{"formula": "TiAg₂Te₄Au₂", "sg": "F4̄3m, cubic", "case": "for T = 300 K", "xc": "ML-r2SCAN meta-GGA", "median MFP of heat-carrying phonons [nm]": 40}